ZrO$_{2}$ with a SnV metal gate, with 7 interfacial O atoms per nm² | ML-r²SCAN (remark: a learned potential made the glass) | W$_{sep}$ (unrelaxed): 2.3 J/m^2
SiO$_{2}$ with an In$_{3}$W metal gate | ML-r²SCAN (remark: a learned potential made the glass) | W$_{sep}$ (unrelaxed): 0.1 J/m^2
HfO$_{2}$ with a Ti$_{3}$Hf metal gate, with 2 interfacial O atoms per nm² | ML-r²SCAN (remark: a learned potential made the glass) | W$_{sep}$ (unrelaxed): 4.0 J/m^2
HfO$_{2}$ with a crystalline Re$_{3}$Ti metal gate | ML-r²SCAN (remark: a learned potential made the glass) | W$_{sep}$ (unrelaxed): 3.2 J/m^2
HfSiO$_{4}$ with a crystalline TcW metal gate | ML-r²SCAN (remark: a learned potential made the glass) | W$_{sep}$ (unrelaxed): 1.7 J/m^2
ZrO$_{2}$ with a Sb$_{3}$Mo metal gate, with 4.5 interfacial O atoms per nm² | ML-r²SCAN (remark: a learned potential made the glass) | W$_{sep}$ (unrelaxed): 1.9 J/m^2
HfO$_{2}$ with a La$_{3}$Ti metal gate, with 4.5 interfacial O atoms per nm² | ML-r²SCAN (remark: a learned potential made the glass) | W$_{sep}$ (unrelaxed): 3.5 J/m^2
Al$_{2}$O$_{3}$ with a crystalline Al$_{3}$W metal gate | ML-r²SCAN (remark: a learned potential made the glass) | W$_{sep}$ (unrelaxed): 1.8 J/m^2